{"compound": "CrNi₅B₂", "space_group": "#71", "method": "ML-r2SCAN meta-GGA", "least unscreened plasma energy over polarisations [eV]": 2.46}